# Machine-learning estimates for known or invented materials

We ran ML-r²SCAN+rVV10 shifted to the HSE06 gap on Y(SH)S in Imma and found that its direct-transition absorption coefficient α(589 nm) is 0.0 per μm.